A fitted model's guesses for possibly hypothetical materials.

1. Cu3K5O4 (P-6): ML-HSE06 estimated E_gap 2.87 eV
2. CuYSrS3 (Cmcm): ML-DD-r2SCANH with spin-orbit coupling estimated E_gap 2.65 eV
3. Mo4Cs5AsO16 (P1): ML-HSE06 estimated E_gap 4.72 eV
4. ZnCdAg2F8 (P-1): ML-HSE06 estimated E_gap 2.71 eV
5. TlMnAsO6 (C2): ML-HSE06 estimated E_gap 2.21 eV
6. B8SiO12 (P2_1/m): ML-HSE06 estimated E_gap 4.42 eV
7. Zn3P2S8 (P-4n2): ML-G0W0 with spin-orbit coupling estimated E_gap 3.96 eV
8. Rh4BiO8 (Imm2): ML-HSE06 estimated E_gap 0.00 eV
9. AgTlUKCl6 (C2): ML-HSE06 estimated E_gap 2.91 eV
10. Rh8H10MnO4 (P-1): ML-HSE06 estimated E_gap 0.00 eV
11. EuSrAsI (R3m): ML-HSE06 estimated E_gap 1.30 eV
12. CsZnH3 (C2/c): ML-DD-r2SCANH with spin-orbit coupling estimated E_gap 6.43 eV
13. TiAlCsO4 (Fmm2): ML-HSE06 estimated E_gap 6.02 eV
14. Sr3Si2Ag2HgO9 (Pc): ML-HSE06 estimated E_gap 2.58 eV
15. TaSn7O16 (C2): ML-HSE06 estimated E_gap 0.00 eV
16. Cu2Li2O3 (I4/mmm): ML-HSE06 estimated E_gap 2.68 eV
17. CaCo3O13S3 (P3m1): ML-HSE06 estimated E_gap 4.17 eV
18. TlRbS (Cmcm): ML-HSE06 estimated E_gap 1.39 eV
19. NiLa2BaO5 (Immm): ML-HSE06 estimated E_gap 3.43 eV
20. Cs2Si3B12 (P4_2/mmc): ML-HSE06 estimated E_gap 1.23 eV
21. Ca2SrO3 (P-3m1): an ML model of an optimally tuned hybrid with spin-orbit coupling estimated E_gap 6.14 eV
22. Ga6Mg2CaH6 (P3m1): ML-HSE06 estimated E_gap 0.51 eV
23. KAlTaO3F3 (Ima2): ML-HSE06 estimated E_gap 6.32 eV
24. Rb2BaAu4 (I-42d): ML-HSE06 estimated E_gap 0.74 eV